Estimated by a model fitted to DFT

According to ML-HSE06, interstitial Ti atoms, q = +1 in CdTe [F-43m] (zinc-blende) has a long-range migration barrier of 1.06 eV.

At the ML-predicted HSE06 level, a complex of an Ag atom occupying a Sr site and the Sr vacancy in antiferrodistortive SrTiO3 (remark: shallow levels aren't counted) shows a -2/-3 level, VBM-referenced of 0.84 eV.

According to ML-predicted HSE06, Hf on Al's site next to interstitial Na in rhombohedral LaAlO3 (remark: shallow levels aren't counted) has a transition level above valence band (+2/0) of 5.33 eV.

At the surrogate HSE06 level, Be on Si's site next to Ga on Hf's site in hafnon, HfSiO4 shows a binding energy (positive if they attract) (Be_Si(-1) + Ga_Hf(-1) → Be_Si–Ga_Hf(-2)) of 0.1 eV.

According to estimated HSE06, interstitial C next to interstitial Mn in wurtzite GaN [P63mc] has a pair binding energy at total charge +2 of 1.12 eV.

According to estimated HSE06, C migration by the interstitial mechanism in ZrSiO4 [I41/amd] (zircon-type, charge +4) has a migration enthalpy of 1.62 eV.

At the ML-HSE06 level, the Ba_Sn-N_O complex in rutile SnO2 [P42/mnm] (remark: shallow levels aren't counted) shows a +4/+3 ionization level above the VBM of 0.64 eV.

At the ML-estimated HSE06 level, a C_Si substitution paired with Cd substituting for Ge in SiGe, ordered as zinc blende (the real alloy is random) (remark: shallow levels aren't counted) shows a ε(-1/-2) above the valence band maximum of 0.54 eV.

At the surrogate HSE06 level, a Be interstitial beside substitutional Fe on the Ga sublattice in monoclinic Ga2O3 shows a binding energy (positive if they attract) (Fe_Ga(-1) + Be_i(+2) → Fe_Ga–Be_i(+1)) of 1.34 eV.

At the surrogate HSE06 level, diffusing S interstitials in charge state 0 in monoclinic ZrO2 shows a diffusion barrier of 1.89 eV.

At the ML-HSE06 level, an extra O atom between lattice sites paired with substitutional Si on the O site at nearest-neighbour distance in monoclinic HfO2 [P21/c] (remark: shallow levels aren't counted) shows a transition level above valence band (+4/+2) of 2.42 eV.

At the estimated HSE06 level, the Sb-on-Zn substitution as a nearest neighbour of Cl at a site normally held by Te in zinc-blende ZnTe shows a fixed-charge binding energy for Cl_Te(+1) + Sb_Zn(0) → Cl_Te–Sb_Zn(+1) of 0.63 eV.

At the estimated HSE06 level, Zn substituting for Si adjacent to substitutional B on the Si site in β-Si3N4 [P63/m] shows a E_B (neutral) of 0.69 eV.

According to ML-predicted r2SCAN, Re substituting Si and migrating via a Si vacancy with charge -1 in Si [Fd-3m] (diamond-cubic) has a hopping barrier for long-range diffusion of 2.23 eV.

According to surrogate HSE06, substitutional Ba on the Si site with one Mg atom in place of a host Si atom as its nearest neighbour in 4H-SiC (remark: shallow levels aren't counted) has a +1/0 charge-state transition energy above the VBM of 0.37 eV.

At the ML-predicted HSE06 level, the Ge-on-Sc substitution immediately neighbouring Ca at a site normally held by Sc in cubic Sc2O3 [Ia-3] shows an energy released by the reaction Ca_Sc(-1) + Ge_Sc(-1) → Ca_Sc–Ge_Sc(-2) of -0.08 eV.

According to surrogate r2SCAN, substitutional Zn on the N sublattice diffusing with a N vacancy in TaN [P-6m2] (WC-type) has a rate-limiting migration barrier of 4.73 eV.

According to ML-predicted HSE06, diffusing Fe interstitials, q = +3 in ZnO [P63mc] (wurtzite) has a diffusion barrier of 0.88 eV.

According to estimated HSE06, a Ca_W substitution next to a Fe atom occupying a W site in 2H-WS2 has a binding energy of the pair in charge state 0 of 0.54 eV.

According to ML-estimated HSE06, a nearest-neighbor pair of a nickel interstitial and oxygen at a phosphorus site in zinc-blende GaP has a complex binding energy, O_P(+1) + Ni_i(0) → O_P–Ni_i(+1) of 0.56 eV.

According to estimated HSE06, Te replacing an O atom next to Ti on the Hf site in HfZrO4 [Pc] (an ordered alloy) (remark: shallow levels aren't counted) has a ε(0/-1) referenced to the valence band edge of 3.86 eV.

At the ML-HSE06 level, a single P atom replacing Cu and substitutional W on the Cu site side by side in cuprite Cu2O shows a binding energy (positive if they attract) (P_Cu(0) + W_Cu(+1) → P_Cu–W_Cu(+1)) of 0.4 eV.

At the ML-predicted HSE06 level, substitutional fluorine on the oxygen sublattice next to zirconium substituting for lanthanum in hexagonal La2O3 [P-3m1] shows a binding energy for E_F pinned at mid-gap of 0.17 eV.

According to ML-estimated HSE06, Be at an interstitial site directly beside a single Na interstitial in α-quartz SiO2 [P3221] has a stabilization energy of the pair in Be_i(+2) + Na_i(+1) → Be_i–Na_i(+3) of -1.64 eV.